# Neural-network predictions for materials that may not exist (not simulated directly)

According to ML-r2SCAN+U, Zn4H2N6O19 (space group C2/m) has a shear elastic modulus of 21 GPa. At the ML-r²SCAN level, tetragonal AgLa2Pd9 (space group P4/mmm, no. 123) shows a shear elastic modulus of 38 GPa. At the ML-r²SCAN level, SrMg3GeN4 (space group P42/m) shows a shear elastic modulus of 72 GPa. At the ML-r2SCAN+U level, MgNi3O4 (space group P4/mmm) shows a shear elastic modulus of 117 GPa. According to ML-r²SCAN, hexagonal HfIr3Y2 (space group P6_3/mmc, no. 194) has a shear elastic modulus of 61 GPa. At the ML-r2SCAN+rVV10 level, orthorhombic InWZn (space group Cmcm, no. 63) shows a shear elastic modulus of 69 GPa. According to ML-r2SCAN+rVV10, monoclinic ClF2Y (space group P2_1/m, no. 11) has a shear elastic modulus of 37 GPa. At the ML-r²SCAN level, tetragonal ClSc5Se4 (space group I4/m, no. 87) shows a shear elastic modulus of 33 GPa. At the ML-r2SCAN+U level, Mn2ZrWO8 (space group Cmmm) shows a shear elastic modulus of 79 GPa. According to ML-r²SCAN, orthorhombic Ga2GeLa3Si (space group Imm2, no. 44) has a shear elastic modulus of 46 GPa. According to ML-r²SCAN, monoclinic Be2PSb3Si2 (space group C2, no. 5) has a shear elastic modulus of 52 GPa. At the ML-r²SCAN level, orthorhombic HfLaO5Y (space group Cmc2_1, no. 36) shows a shear elastic modulus of 54 GPa.